Crystal  Symmetry  Case  Functional  Ionization potential [eV]
C$_{6}$H$_{6}$MgN$_{8}$O$_{4}$  P2$_{1}$/c  (10$\bar{1}$) face, from the bulk band edges  ML-r²SCAN+rVV10  7.05
GaVO4  Pc  (011) surface, from the bulk band edges  ML-HSE06  9.67
YIrTeS2  C2/m  (110) surface, from the bulk band edges  ML-HSE06  5.20
Sc$_{2}$SbNSe$_{3}$  Cmce  (001) face, from the bulk band edges  ML-r2SCAN  5.19
INbO$_{4}$  P2$_{1}$/c  (010) face, from the bulk band edges  ML-HSE06  7.19
Cd$_{2}$In$_{8}$Sb$_{5}$P$_{7}$  Fdd2  (111) face, from the bulk band edges  ML-HSE06  4.85
BiAsTeSeS  R3m  (11$\bar{2}$0) face, from the bulk band edges  ML-r2SCAN  5.10
AlP  F-43m  (100) surface, from the bulk band edges  ML-HSE06  5.99
CoTcO3  R-3  (10-14) surface, from the bulk band edges  ML-HSE06  6.62
CaMg2As2  P-3m1  (10-11) surface, from the bulk band edges  ML-HSE06  4.01
NiIn2TiO6  R3  (0001) surface, from the bulk band edges  ML-HSE06  6.63
ZrPdSn  F$\bar{4}$3m  (110) face, from the bulk band edges  ML-HSE06  4.48